Machine-learning estimates, not calculations

{"compound": "BaTiF₆(101̄0)/OsAl₂(001) interface", "method": "ML-predicted r2SCAN+rVV10", "work of separation [J/m²]": 0.9}
{"compound": "Pd₃Sn(111)/MgTi₂O₅(001) interface", "method": "ML-predicted r2SCAN+rVV10", "remark": "this method failed a lab check: work of separation", "work of separation [J/m²]": 0.9}
{"compound": "Cu3Au(111) on Ca-ended CaTiO3(010) (orthorhombic perovskite structure)", "method": "ML-predicted r2SCAN+rVV10", "remark": "this method failed a lab check: a work of adhesion's change between two substrates", "work of separation [J/m²]": 1}
{"compound": "Ag(100)/BaTe₃(101) interface", "method": "ML-predicted r2SCAN+rVV10", "remark": "this method failed a lab check: work of separation", "work of separation [J/m²]": 1.1}
{"compound": "Mg(0001)/Ti(101̄0) interface", "method": "ML-predicted r2SCAN+rVV10", "work of separation [J/m²]": 2.4}
{"compound": "Pd₁₃Te₃(111)/NbB₂(0001) interface", "method": "ML-predicted r2SCAN+rVV10", "work of separation [J/m²]": 4.4}
{"compound": "Al(100)/ZrRh₃(100) interface", "method": "ML-predicted r2SCAN+rVV10", "work of separation [J/m²]": 6.2}
{"compound": "R-3m Bi2Se3(0001) on F-43m ZnTe(111)A", "method": "ML-predicted r2SCAN+rVV10", "work of separation [J/m²]": 0.4}
{"compound": "PdGe(011)/CdBr₂(0001) [4H polytype] interface", "method": "ML-predicted r2SCAN+rVV10", "remark": "this method failed a lab check: work of separation", "work of separation [J/m²]": 0.3}
{"compound": "Fm-3m Pd(100) on Pm-3n V3Sb(110)", "method": "ML-predicted r2SCAN+rVV10", "work of separation [J/m²]": 5.4}
{"compound": "IrGe₄(0001)/BiTi₈O₇(010) interface", "method": "ML-predicted r2SCAN+rVV10", "work of separation [J/m²]": 2}
{"compound": "Ti₂C(110)/Sc₄C₃(110) interface", "method": "ML-predicted r2SCAN+rVV10", "remark": "this method failed a lab check: work of separation", "work of separation [J/m²]": 3.2}
{"compound": "MgCu₂(111)/cubic CdS(100) interface", "method": "ML-predicted r2SCAN+rVV10", "remark": "this method failed a lab check: work of separation", "work of separation [J/m²]": 2}
{"compound": "ZrW₂(110)/CdSnAs₂(110) interface", "method": "ML-predicted r2SCAN+rVV10", "remark": "this method failed a lab check: work of separation", "work of separation [J/m²]": 3}
{"compound": "P63/mmc Pt2B(0001) on Pbcn BiVO4(001)", "method": "ML-predicted r2SCAN+rVV10", "remark": "this method failed a lab check: work of separation", "work of separation [J/m²]": 1.3}
{"compound": "Ac(100)/NdCd(110) interface", "method": "ML-predicted r2SCAN+rVV10", "work of separation [J/m²]": 1.6}
{"compound": "Fm-3m Ir(110) on P-4m2 AlInAs2(100) [zincblende (110)]", "method": "ML-predicted r2SCAN+rVV10", "remark": "this method failed a lab check: work of separation", "work of separation [J/m²]": 3.5}
{"compound": "Nb₂GaC(0001)/HfC(100) interface", "method": "ML-predicted r2SCAN+rVV10", "work of separation [J/m²]": 3.6}
{"compound": "Pd(100)/MnPt(001) interface", "method": "ML-predicted r2SCAN+rVV10", "work of separation [J/m²]": 5.1}
{"compound": "interface between La(111) and HfGeO₄(001) (scheelite type)", "method": "ML-predicted r2SCAN+rVV10", "remark": "this method failed a lab check: a work of adhesion's change between two substrates", "work of separation [J/m²]": 3}
{"compound": "Zr(0001)/Na₃P(0001) interface", "method": "ML-predicted r2SCAN+rVV10", "remark": "this method failed a lab check: work of separation", "work of separation [J/m²]": 1}
{"compound": "P63mc CdSe(0001)B on F-43m CdS(111)A", "method": "ML-predicted r2SCAN+rVV10", "work of separation [J/m²]": 1.4}
{"compound": "In₂O₃(100)/Bi₁₂SiO₂₀(100) interface", "method": "ML-predicted r2SCAN+rVV10", "work of separation [J/m²]": 1.4}
{"compound": "R-3m NaTmS2(0001) on R-3m YOF(0001)", "method": "ML-predicted r2SCAN+rVV10", "work of separation [J/m²]": 0.4}
{"compound": "ScB₁₂(110)/ZnP₂(001) interface", "method": "ML-predicted r2SCAN+rVV10", "remark": "this method failed a lab check: work of separation", "work of separation [J/m²]": 1.9}
{"compound": "I-42d AgGaSe2(101) on P42/mnm MgF2(110)", "method": "ML-predicted r2SCAN+rVV10", "work of separation [J/m²]": 0.5}
{"compound": "interface between Au(001) and Ta₃N₅(110) (pseudobrookite type)", "method": "ML-predicted r2SCAN+rVV10", "remark": "this method failed its lab check", "work of separation [J/m²]": 1.1}
{"compound": "Ca₂PI(101̄4)/InGaP₂(100) [zincblende (110)] interface", "method": "ML-predicted r2SCAN+rVV10", "work of separation [J/m²]": 0.6}
{"compound": "Nb₃Au(111)/PrCuS₂(001) interface", "method": "ML-predicted r2SCAN+rVV10", "remark": "this method failed a lab check: work of separation", "work of separation [J/m²]": 2.4}
{"compound": "PrCd(110)/Nb₄O₅(100) interface", "method": "ML-predicted r2SCAN+rVV10", "work of separation [J/m²]": 2.7}
{"compound": "Pmc21 AlInN2(110) [wurtzite (10-10)] on P-3m1 SnSe2(0001)", "method": "ML-predicted r2SCAN+rVV10", "work of separation [J/m²]": 0.5}
{"compound": "TiN(100)/LiGa(111) interface", "method": "ML-predicted r2SCAN+rVV10", "work of separation [J/m²]": 1.2}